ML-r2SCAN gives Ca2Cu3ScGe4 (Pmmm) an interband ε2 (0.75 eV) of 26.2.
ML-r2SCAN gives Y4Rh2Ga (R-3m) an interband ε2 (0.75 eV) of 45.2.
ML-r2SCAN predicts that YGa5P3 (Cmcm) has an interband ε2 (0.75 eV) of 18.0.
ML-r2SCAN predicts that Y₃Hf₅N₈ (R3̄m) has an interband ε2 (0.75 eV) of 8.3.